Calculated results with some random noise added

approximate HSE06 predicts that the (Mo_{W} + P_{Se}) complex in 2H-tungsten(IV) selenide has a binding energy Eb (Fermi level at the conduction band minimum, energy released on pairing) of -0.09 eV.

approximate HSE06 gives the (Al_{Si} + Ti_{Hf}) complex in zircon-type hafnium(IV) silicate a double donor level (2+/+) above Ev of 0.24 eV.

approximate r²SCAN predicts that diffusion of the Zn_{Cd}-Va_{Cd} complex in cadmium(II) telluride (q=-2) has an Em (3D) of 0.83 eV.

approximate HSE06 predicts that the (Ba_{Hf} + F_{O}) complex in monoclinic hafnium dioxide has a binding energy Eb ((Ba_{Hf}–F_{O})′ from Ba_{Hf}′′ + F_{O}^•, energy released on pairing) of 1.19 eV.

approximate HSE06 predicts that the (Y_{Zr} + H_{i}) complex in ordered Hf0.5Zr0.5O2 (Pc) (ordered alloy) has a binding energy Eb ((Y_{Zr}–H_{i})^× from Y_{Zr}′ + H_{i}^•, energy released on pairing) of 0.11 eV.

approximate HSE06 predicts that the (Mg_{C} + Si_{C}) complex in carbon (Fd-3m) has a binding energy Eb ((Mg_{C}–Si_{C})′ from Mg_{C}′ + Si_{C}^×, energy released on pairing) of 0.26 eV.

approximate HSE06 gives S migration by the interstitial mechanism in ZnSe (F-43m) (zinc-blende, charge 0) an Em (3D) of 0.61 eV.

approximate HSE06 predicts that O on N's site next to Zr on Al's site in wurtzite AlN (P63mc) has a double donor level (2+/+) above Ev of 3.91 eV.

approximate r²SCAN gives diffusion of the Al_{Si}-Va_{Si} complex in 3C-carborundum (q=-1) (remark: The program warned of excitonic_instability at the lowest form or on the highest hop, so an electronic state may not be the lowest; At the highest saddle the closed shell isn't the lowest electronic state; If the spin changes on the way, to 2 unpaired electrons, the barrier in r2SCAN could be as low as 4.79 eV; If the spin changes on the way, to 2 unpaired electrons, the barrier in HSE06 could be as low as 5.42 eV) an Em (3D) of 5.27 eV.

approximate HSE06 gives the (Hf_{La} + N_{O}) complex in hexagonal lanthanum(III) oxide (P-3m1) a binding energy Eb ((Hf_{La}–N_{O})′′ from Hf_{La}′ + N_{O}′, energy released on pairing) of 0.31 eV.

approximate r²SCAN predicts that interstitial Li (Li_{i}) diffusion in bixbyite scandium(III) oxide (q=+1) has an Em (3D) of 0.13 eV.

approximate HSE06 predicts that the (Al_{Si} + Mg_{Si}) complex in β-trisilicon tetranitride (remark: the host may rearrange around Al_Si–Mg_Si(+1)) has a donor level (+/0) above Ev of 0.28 eV.

approximate HSE06 predicts that the (Ga_{Si} + P_{Si}) complex in alpha-quartz silicon(IV) oxide (P3221) (remark: the host may rearrange around Ga_Si–P_Si(-2)) has a binding energy Eb ((Ga_{Si}–P_{Si})′′ from Ga_{Si}′ + P_{Si}′, energy released on pairing) of -0.32 eV.

approximate HSE06 gives the (Al_{Zn} + Va_{Zn}) complex in zinc monoxide a binding energy Eb ((Al_{Zn}–Va_{Zn})′ from Al_{Zn}^• + Va_{Zn}′′, energy released on pairing) of 1.26 eV.

approximate HSE06 predicts that diffusion of the Si_{B}-Va_{B} complex in zinc-blende boron nitride (q=-2) has an Em (3D) of 4.16 eV.

approximate HSE06 gives the (F_{O} + Mg_{Al}) complex in alpha-aluminium oxide a binding energy Eb ((F_{O}–Mg_{Al})^• from F_{O}^• + Mg_{Al}^×, energy released on pairing) of 0.04 eV.

approximate HSE06 predicts that the (Cl_{O} + Cl_{O}) complex in cuprite (dicopper oxide) has a double acceptor level (-/2-) above Ev of 1.95 eV.

approximate r²SCAN predicts that diffusion of the Ca_{Be}-Va_{Be} complex in wurtzite beryllium monoxide (q=-2) has a migration barrier in the (0 0 1) plane of 1.97 eV.

approximate HSE06 predicts that the (Va_{O} + H_{i}) complex in cubic yttrium(III) oxide (Ia-3) has a binding energy Eb ((Va_{O}–H_{i})′′ from Va_{O}′ + H_{i}′, energy released on pairing) of 0.29 eV.

approximate HSE06 predicts that Li on Zn's site next to N on O's site in InGaZnO4 (P2/m) (an ordered alloy) has a binding energy Eb ((Li_{Zn}–N_{O})′ from Li_{Zn}′ + N_{O}^×, energy released on pairing) of 0.01 eV.

approximate r²SCAN predicts that Pt migration by the interstitial mechanism in GaP (F-43m) (zinc-blende, charge 0) has an Em (3D) of 1.18 eV.

approximate HSE06 predicts that the (Ca_{Ga} + Hf_{Ga}) complex in monoclinic gallia has a binding energy Eb (Fermi level in the middle of the gap, energy released on pairing) of 0.36 eV.

approximate HSE06 gives N_{O} in alpha-quartz germanium oxide (P3121) (remark: the host may rearrange around N_O(+2)) a double donor level (2+/+) below Ec of 4.15 eV.

approximate HSE06 gives O on F's site next to interstitial H in CaF2 (Fm-3m) a donor level (+/0) above Ev of 1.88 eV.

approximate HSE06 gives the (Ge_{Zr} + N_{O}) complex in m-zirconium oxide a transition level (+/-) above Ev of 1.7 eV.

approximate HSE06 predicts that the (Hf_{Al} + Va_{O}) complex in rhombohedral lanthanum aluminum oxide (R-3c) has a triple donor level (3+/2+) above Ev of 2.71 eV.

approximate HSE06 predicts that the (Al_{Ge} + O_{i}) complex in germanium has a binding energy Eb (neutral defects, energy released on pairing) of 0.58 eV.

approximate HSE06 gives the (As_{N} + Cd_{Ga}) complex in gallium mononitride (remark: As_N–Cd_Ga can rearrange into a lower defect) a binding energy Eb ((As_{N}–Cd_{Ga})^• from As_{N}^• + Cd_{Ga}^×, energy released on pairing) of 0.97 eV.

approximate HSE06 gives the (Si_{Al} + Te_{As}) complex in aluminium arsenide a binding energy Eb ((Si_{Al}–Te_{As})^× from Si_{Al}^• + Te_{As}^• + 2 e⁻, energy released on pairing) of 1.06 eV.

approximate HSE06 predicts that the (Te_{Si} + C_{i}) complex in elemental silicon (remark: the host may rearrange around Te_Si–C_i(0)) has a binding energy Eb (neutral defects, energy released on pairing) of 1.59 eV.

approximate r²SCAN gives Pd migration by the interstitial mechanism in SnO (P4/nmm) (tetragonal, charge 0) a migration barrier in the (0 0 1) plane of 0.57 eV.

approximate HSE06 gives C on O's site next to N on O's site in bixbyite In2O3 (Ia-3) (remark: C_O–N_O(+5) may not be converged; C_O(+6) may not be converged; N_O(+5) may not be converged) a binding energy Eb (Fermi level at the host's own trapped hole's level, energy released on pairing) of -2.94 eV.